Rough figures, taken from calculations and perturbed at random

| Compound | Symmetry | Case | Theory | Remark | Result |
|---|---|---|---|---|---|
| fluorite CaF2 | - | nearest-neighbour configuration of a single Na atom replacing Ca and a vacancy on the Ca sublattice | approximate HSE06 | the host may rearrange around Na_Ca–v_Ca(-1); the host may rearrange around v_Ca(0) | charge-conserving binding energy for Na_Ca(-1) + v_Ca(0) → Na_Ca–v_Ca(-1) 0.58 eV |
| bulk 2H-WSe2 | - | V_Se-V_W pair | approximate HSE06 | - | fixed-charge binding energy for v_Se(0) + v_W(0) → v_Se–v_W(0) 2.56 eV |
| anatase TiO2 | I41/amd | Al_Ti-Nb_Ti pair | approximate HSE06 | - | energy gain upon Al_Ti(0) + Nb_Ti(+1) → Al_Ti–Nb_Ti(+1) 0.07 eV |
| InGaZnO4 | P2/m | substitutional Mg on the Zn site with Zn at a site normally held by Ga as its nearest neighbour, an ordered alloy | approximate HSE06 | - | binding energy in the neutral charge state 0.43 eV |
| corundum (Al2O3) | - | Ca at a site normally held by Al directly beside the Zn-on-Al substitution | approximate HSE06 | the host may rearrange around Ca_Al–Zn_Al(+2) | charge-conserving binding energy for Ca_Al(+1) + Zn_Al(+1) → Ca_Al–Zn_Al(+2) 0.52 eV |
| bixbyite Sc2O3 | - | Cl interstitial, q = +1 | approximate r2SCAN | - | energy barrier for diffusion (excluding formation) (in all three dimensions) 1.41 eV |
| monoclinic HfO2 | - | tin in place of one hafnium atom beside substitutional aluminum on the hafnium sublattice | approximate HSE06 | - | binding energy associated with Al_Hf(0) + Sn_Hf(0) → Al_Hf–Sn_Hf(0) 0.01 eV |
| wurtzite AlN | P63mc | single Al vacancy adjacent to Zn occupying one Al site | approximate HSE06 | Zn_Al–v_Al(+1) can rearrange into a lower defect; Zn_Al–v_Al can rearrange into a lower defect | transition level above valence band (+1/0) 0.12 eV |
| diamond cubic Si | - | interstitial Na next to substitutional Sn on the Si site | approximate HSE06 | - | binding energy (positive if they attract) (Fermi level at the conduction band's bottom) -0.03 eV |
| Hf0.5Zr0.5O2 in hafnia's polar orthorhombic form, with Hf and Zr in alternate (001) planes | - | complex of Ga substituting for Hf and the Al_Zr substitutional defect at nearest-neighbour separation | approximate HSE06 | some electrons of Al_Zr–Ga_Hf(-4) may be the host's own; the host may rearrange around Al_Zr–Ga_Hf(-4) | transition level above valence band (-2/-4) 5.17 eV |
| wurtzite GaN | - | single Mg atom replacing Ga and the Ca-on-Ga substitution side by side | approximate HSE06 | - | binding energy in the neutral charge state 0.53 eV |
| C | Fd-3m | Sn atom occupying a C site next to substitutional Sn on the C sublattice | approximate HSE06 | Sn_C–Sn_C(+1) may not be converged | binding energy (positive if they attract) (Sn_C(0) + Sn_C(0) + h⁺ → Sn_C–Sn_C(+1)) -2.22 eV |
| wurtzite ZnO | - | Li on Zn's site | approximate HSE06 | a level of Li_Zn(0) may be missing; Li_Zn probably holds its hole too weakly here | position of the 0/-1 level above the VBM 0.32 eV |
| monoclinic ZrO2 | - | complex of Ca substituting for Zr and substitutional Ca on the Zr sublattice | approximate HSE06 | the host may rearrange around Ca_Zr–Ca_Zr(-2) | ε(-2/-4) − E_V 1.58 eV |
| Au | Fm-3m | Au-site Zr with an adjacent Au vacancy, fcc | approximate r2SCAN | - | migration barrier (in all three dimensions) 1.44 eV |
| rhombohedral LaAlO3 | R-3c | Sr substituting for La | approximate HSE06 | - | transition level above valence band (0/-1) 0.36 eV |